Surrogate-model predictions for real and hypothetical materials (not calculations).

Within ML-r2SCAN meta-GGA, iron digermanide (Cmce) is found to have an α<sub>V</sub>/3 at room temperature of 14.0 ppm/K.
Within ML-r2SCAN+rVV10, quasi-harmonic to first order, Sn<sub>2</sub>GeAs<sub>4</sub> (P-42c) is found to have a r2SCAN-calculated average linear thermal expansivity at room temperature of 7.4 ppm/K.
Within ML-r2SCAN, quasi-harmonic to first order, CaMn2As2 (P-3m1) is found to have a r2SCAN-calculated average linear thermal expansivity at room temperature of 12.7 ppm/K.
K<sub>3</sub>Hf<sub>4</sub>Ti<sub>2</sub>N<sub>9</sub> (Cmcm) was studied in ML-r2SCAN, quasi-harmonic to first order, where its r2SCAN-calculated average linear thermal expansivity at room temperature equals 7.7 ppm/K.
Within ML-r2SCAN+rVV10, CuZn<sub>2</sub>PTe<sub>2</sub> (I-4m2) is found to have an α<sub>V</sub>/3 at room temperature of 8.6 ppm/K.
Within ML-r2SCAN, quasi-harmonic to first order, ScPa<sub>2</sub>Ni<sub>20</sub>B<sub>2</sub>O<sub>4</sub> (R3m) is found to have a r2SCAN-calculated average linear thermal expansivity at room temperature of 9.7 ppm/K.
ZnGa2Se4 (Fd-3m) was studied in ML-r2SCAN meta-GGA, where its α<sub>V</sub>/3 at room temperature equals 12.0 ppm/K.
Within ML-r2SCAN, quasi-harmonic to first order, V2CoPt2 (C2/m) is found to have a r2SCAN-calculated average linear thermal expansivity at room temperature of 9.7 ppm/K.
Within ML-r2SCAN, quasi-harmonic to first order, AgAs (P2<sub>1</sub>2<sub>1</sub>2<sub>1</sub>) is found to have a r2SCAN-calculated average linear thermal expansivity at room temperature of 14.8 ppm/K.
Ca3Si2MoO8 (P2/c) was studied in ML-r2SCAN, quasi-harmonic to first order, where its r2SCAN-calculated average linear thermal expansivity at room temperature equals 9.0 ppm/K.
MgIr<sub>2</sub>Ge<sub>2</sub> (I4/mmm) was studied in ML-r2SCAN meta-GGA, where its α<sub>V</sub>/3 at room temperature equals 10.9 ppm/K.
Within ML-r2SCAN+rVV10, quasi-harmonic to first order, Ti<sub>2</sub>ZnIn<sub>2</sub>CoBi<sub>2</sub>O<sub>12</sub> (P1) is found to have a r2SCAN-calculated average linear thermal expansivity at room temperature of 7.8 ppm/K.
Within ML-r2SCAN meta-GGA, Mg<sub>3</sub>O<sub>2</sub>S (P3) is found to have an α<sub>V</sub>/3 at room temperature of 8.6 ppm/K.
Within ML-r2SCAN, quasi-harmonic to first order, ScRh4Si2 (P42/mnm) is found to have a r2SCAN-calculated average linear thermal expansivity at room temperature of 8.8 ppm/K.
Within ML-r2SCAN meta-GGA, Ca<sub>2</sub>CeThN<sub>4</sub> (P2/m) is found to have an α<sub>V</sub>/3 at room temperature of 10.2 ppm/K.
Within ML-r2SCAN meta-GGA, Ni2Zn3Si (Fd-3m) is found to have an α<sub>V</sub>/3 at room temperature of 14.2 ppm/K.